Machine-learning estimates, not calculations

At the ML-predicted HSE06 level, a pair made of an Y-on-Hf substitution and a Cu-on-Hf substitution (Y$_{Hf}$–Cu$_{Hf}$) in baddeleyite-type hafnium(IV) oxide (remark: shallow levels aren't counted) shows a transition level ε(2-/3-) measured down from the CBM of 3.37 eV.
According to ML-HSE06, a pair made of a B-on-Ge substitution and an Ag-on-Si substitution (B$_{Ge}$–Ag$_{Si}$) in zincblende SiGe (atomically ordered alloy) (remark: shallow levels aren't counted) has a transition level ε(-/2-) measured down from the CBM of 0.36 eV.